# A fitted model's guesses for possibly hypothetical materials

When the interface of In<sub>0.4375</sub>Ga<sub>0.5625</sub>As<sub>0.625</sub>P<sub>0.375</sub> with In<sub>0.25</sub>Ga<sub>0.75</sub>As<sub>0.375</sub>P<sub>0.625</sub> (substrate: InP(001)) is calculated with ML-HSE06 with spin–orbit coupling (remark: this method failed a lab check), the electron barrier from the first layer into the second is 0.19 eV.
We ran ML-HSE06 with spin–orbit coupling on the interface of In<sub>0.375</sub>Al<sub>0.625</sub>As<sub>0.8125</sub>P<sub>0.1875</sub> with InSb<sub>0.75</sub>As<sub>0.25</sub> (substrate: GaAs(001)) (remark: this method failed a lab check) and found that its electron barrier from the first layer into the second is -0.72 eV.